Surrogate-model predictions

Calculations on a vacant O site beside Na at a Ga site in InGaZnO4 (P2/m) (an ordered alloy) with surrogate HSE06 yield a complex binding energy for total charge +2 of 0.83 eV.